Machine-learning estimates, not calculations

At the surrogate DFT-HSE06 level, Ba on Sr's site next to interstitial Cl in tetragonal SrTiO3 (I4/mcm) shows a binding energy Eb (Ba_Sr^{0} + Cl_i^{+} ⇌ (Ba_Sr-Cl_i)^{+}, isolated defects minus complex) of -0.02 eV.
According to estimated DFT-HSE06, O on Hf's site next to interstitial Be in HfZrO4 (Pc) (an ordered alloy) has a binding energy Eb (O_Hf^{0} + Be_i^{2+} ⇌ (O_Hf-Be_i)^{2+}, isolated defects minus complex) of 1.37 eV.
At the ML-DFT-HSE06 level, a defect pair of P incorporated on the N sublattice and Y incorporated on the Ga sublattice (P_N–Y_Ga) in wurtzite GaN (P63mc) shows a binding energy Eb (P_N^{+} + Y_Ga^{0} + 3 h⁺ ⇌ (P_N-Y_Ga)^{4+}, isolated defects minus complex) of 0.2 eV.
According to ML-DFT-HSE06, a defect pair of Mn incorporated on the Ge sublattice and Si incorporated on the Ge sublattice (Mn_Ge–Si_Ge) in rutile GeO2 (P42/mnm) has a binding energy Eb (Mn_Ge^{0} + Si_Ge^{0} ⇌ (Mn_Ge-Si_Ge)^{0}, isolated defects minus complex) of 0.13 eV.